Machine-learning estimates, not calculations

1. I41/a AgTcO4(112) on P63mc CdSe(11-20): surrogate r²SCAN+rVV10 work per unit area to separate the interface into two free surfaces 0.68 J m-2
2. Na2Se(111) covered by YGa2(11-20): surrogate r²SCAN+rVV10 (remark: this method failed a lab check: work of separation) work per unit area to separate the interface into two free surfaces 0.71 J m-2
3. Cu(111) on a Sn-terminated 211 MAX-type Zr2SnC(0001) substrate: surrogate r²SCAN+rVV10 (remark: this method has passed no lab check, and failed one on pairs that react) reversible work per unit area to separate the interface into two free surfaces 2.67 J m-2
4. Pnma La2TiO5(001) on F-43m ScPtSb(110): surrogate r²SCAN+rVV10 work per unit area to separate the interface into two free surfaces 1.52 J m-2
5. P-3m1 Sm2O2S(0001) on Fm-3m K2SnCl6(111): surrogate r²SCAN+rVV10 work per unit area to separate the interface into two free surfaces 0.58 J m-2
6. ThNiSn(110) covered by ScPtSb(110): surrogate r²SCAN+rVV10 work per unit area to separate the interface into two free surfaces 3.13 J m-2
7. AlInAs2(100) [zincblende (110)] covered by SrS(100): surrogate r²SCAN+rVV10 work per unit area to separate the interface into two free surfaces 0.44 J m-2
8. GeAsSe(001) covered by FeNi3(110): surrogate r²SCAN+rVV10 (remark: this method failed a lab check: work of separation) work per unit area to separate the interface into two free surfaces 1.6 J m-2
9. hexagonal NbN(10-10) covered by TaN(11-20) (P-62m): surrogate r²SCAN+rVV10 work per unit area to separate the interface into two free surfaces 2.34 J m-2
10. Ag(001) on an α-MoB-type WB(110) substrate: surrogate r²SCAN+rVV10 (remark: this method has passed no lab check, and failed one on pairs that react) reversible work per unit area to separate the interface into two free surfaces 2.18 J m-2
11. Pnma CaSnO3(010) on C2/m SrBi2O4(100): surrogate r²SCAN+rVV10 work per unit area to separate the interface into two free surfaces 0.65 J m-2
12. CoAl(111) covered by Sb2Te(0001): surrogate r²SCAN+rVV10 work per unit area to separate the interface into two free surfaces 2.83 J m-2
13. Fm-3m NiSi2(111) on Pnma HfSi(001): surrogate r²SCAN+rVV10 work per unit area to separate the interface into two free surfaces 2.88 J m-2
14. cubic La2O3(110) covered by trigonal Si3N4(10-10): surrogate r²SCAN+rVV10 work per unit area to separate the interface into two free surfaces 2.59 J m-2
15. Pbcn W2C(010) on P6/mmm ThNi2(0001): surrogate r²SCAN+rVV10 work per unit area to separate the interface into two free surfaces 5.01 J m-2
16. YbHg(111) covered by LaRh2(111): surrogate r²SCAN+rVV10 work per unit area to separate the interface into two free surfaces 2.44 J m-2
17. ZnAl2Te4(100) covered by Mg3NF3(100): surrogate r²SCAN+rVV10 work per unit area to separate the interface into two free surfaces 0.23 J m-2
18. YB4(001) covered by TaC(100): surrogate r²SCAN+rVV10 work per unit area to separate the interface into two free surfaces 2.29 J m-2
19. ZrTe3(001) covered by PdCoO2(01-12): surrogate r²SCAN+rVV10 work per unit area to separate the interface into two free surfaces 0.75 J m-2
20. tetragonal GeO2(110) covered by NbB2(10-11): surrogate r²SCAN+rVV10 (remark: this method failed a lab check: work of separation) work per unit area to separate the interface into two free surfaces 1.3 J m-2
21. Rh(001) on SrO(110) (rock salt structure): surrogate r²SCAN+rVV10 (remark: this method failed a lab check: a work of adhesion's change between two substrates) reversible work per unit area to separate the interface into two free surfaces 1.72 J m-2
22. KSmS2(0001) covered by LiI(111): surrogate r²SCAN+rVV10 work per unit area to separate the interface into two free surfaces 0.67 J m-2
23. Sr2PdO3(001) covered by AlInP2(100) [zincblende (110)]: surrogate r²SCAN+rVV10 work per unit area to separate the interface into two free surfaces 0.94 J m-2
24. InS(101) covered by PdTe(10-10): surrogate r²SCAN+rVV10 (remark: this method failed a lab check: work of separation) work per unit area to separate the interface into two free surfaces 0.4 J m-2
25. Cu3VS4(110) covered by CdTe(110): surrogate r²SCAN+rVV10 work per unit area to separate the interface into two free surfaces 0.52 J m-2
26. hexagonal CdSe(10-10) covered by Ba2ZnAs2(010): surrogate r²SCAN+rVV10 work per unit area to separate the interface into two free surfaces 0.83 J m-2
27. Cu(111) on a Si-terminated A15-type Mo3Si(110) substrate: surrogate r²SCAN+rVV10 (remark: this method has passed no lab check, and failed one on pairs that react) reversible work per unit area to separate the interface into two free surfaces 3.13 J m-2
28. Sr3GeO(100) covered by SrCl2(110): surrogate r²SCAN+rVV10 work per unit area to separate the interface into two free surfaces 0.75 J m-2
29. Pm-3m PrMg(110) on F-43m GaAs(110): surrogate r²SCAN+rVV10 (remark: this method failed a lab check: work of separation) work per unit area to separate the interface into two free surfaces 2.09 J m-2
30. Cu2SnS3(010) covered by IrO2(100): surrogate r²SCAN+rVV10 (remark: this method failed a lab check: work of separation) work per unit area to separate the interface into two free surfaces 1.55 J m-2
31. rhombohedral MoS2(0001) covered by Cr(111): surrogate r²SCAN+rVV10 (remark: this method failed a lab check: work of separation) work per unit area to separate the interface into two free surfaces 1.64 J m-2
32. CoAl(110) on an anti-CdI2-type Ta2C(01−11) substrate: surrogate r²SCAN+rVV10 (remark: this method has passed no lab check, and failed one on pairs that react) reversible work per unit area to separate the interface into two free surfaces 3.77 J m-2